A fitted model's guesses for materials that may not exist (not first-principles results)

ML-r2SCAN+rVV10 run on Pmmn RuB2 (100) grown on F-43m GaAs (100) (remark: this method failed a lab check) finished: interfacial work of separation = 2.09 J m⁻²
ML-r2SCAN+rVV10 run on P3121 BiPO4 (10-10) grown on C2/c Bi2Ti4O11 (100) (remark: this method failed a lab check) finished: interfacial work of separation = 0.53 J m⁻²
ML-r2SCAN+rVV10 run on I4/mmm In (101) grown on Fm-3m Rb2SnCl6 (111) (remark: this method failed a lab check) finished: interfacial work of separation = 0.30 J m⁻²
ML-r2SCAN+rVV10 run on Pm-3n Nb3Sn(111) on P42/nmc ZrO2(001) (remark: this method failed a lab check) finished: interfacial work of separation = 2.30 J m⁻²
ML-r2SCAN+rVV10 run on Fm-3m ScSb(100) on Fm-3m Rh(111) (remark: this method failed a lab check) finished: interfacial work of separation = 2.99 J m⁻²
ML-r2SCAN+rVV10 run on Amm2 BaTiO3 (100) grown on P4/nmm LaCuOSe (100) (remark: this method failed a lab check) finished: interfacial work of separation = 1.39 J m⁻²
ML-r2SCAN+rVV10 run on I-42d AgInSe2 (110) grown on I-42d AgAlSe2 (110), fit 2 (remark: this method failed a lab check) finished: interfacial work of separation = 0.89 J m⁻²
ML-r2SCAN+rVV10 run on I41/amd Sn(100) on I41/amd YPO4(100) (remark: this method failed a lab check) finished: interfacial work of separation = 0.49 J m⁻²
ML-r2SCAN+rVV10 run on Pm-3m VRh3 (100) grown on Fm-3m SrS (100) (remark: this method failed a lab check) finished: interfacial work of separation = 1.43 J m⁻²
ML-r2SCAN+rVV10 run on Pnma SrV2O6 (100) grown on Fm-3m PbS (111) (remark: this method failed a lab check) finished: interfacial work of separation = 0.28 J m⁻²
ML-r2SCAN+rVV10 run on Fd-3m Ge(111) on F-43m BAs(110) (remark: this method failed a lab check) finished: interfacial work of separation = 1.67 J m⁻²
ML-r2SCAN+rVV10 run on Fm-3m Cu(110) on R-3 Y6WO12(10-11) (remark: this method failed a lab check) finished: interfacial work of separation = 1.33 J m⁻²